Estimated by a model fitted to DFT

Pd<sub>4</sub>S (110)/W<sub>2</sub>B (101) interface | ML-predicted r2SCAN+rVV10 | work of separation: 4.9 J/m²
SrHfO<sub>3</sub> (001)/BaPbO<sub>3</sub> (001) interface | ML-predicted r2SCAN+rVV10 | work of separation: 2.8 J/m²
monoclinic MoO<sub>2</sub> (100)/KBrO<sub>3</sub> (11-20) interface | ML-predicted r2SCAN+rVV10 (remark: this method failed a lab check: work of separation) | work of separation: 1.9 J/m²
LiPb (11-20)/LuNiSb (110) interface | ML-predicted r2SCAN+rVV10 (remark: this method failed a lab check: work of separation) | work of separation: 1.4 J/m²
Rh (110)/Na<sub>3</sub>Sb (0001) interface | ML-predicted r2SCAN+rVV10 (remark: this method failed a lab check: work of separation) | work of separation: 1.6 J/m²
Cu (110)/GaSb (110) interface | ML-predicted r2SCAN+rVV10 (remark: this method failed a lab check: work of separation) | work of separation: 2.1 J/m²
Ta<sub>5</sub>N<sub>6</sub> (0001)/NiTe<sub>2</sub> (0001) interface | ML-predicted r2SCAN+rVV10 | work of separation: 2.1 J/m²
CaSO<sub>4</sub> (010)/Ag<sub>2</sub>O (100) interface | ML-predicted r2SCAN+rVV10 | work of separation: 0.7 J/m²
I4122 CdAs2(100) on P4/nmm LaSF(001) | ML-predicted r2SCAN+rVV10 | work of separation: 0.6 J/m²
hexagonal NbN (10-11)/SrMoO<sub>4</sub> (001) interface | ML-predicted r2SCAN+rVV10 (remark: this method failed a lab check: work of separation) | work of separation: 2.4 J/m²
ScSb (100)/CaCl<sub>2</sub> (100) interface | ML-predicted r2SCAN+rVV10 (remark: this method failed a lab check: work of separation) | work of separation: 0.5 J/m²
Ta (110)/ScS (100) interface | ML-predicted r2SCAN+rVV10 | work of separation: 2.3 J/m²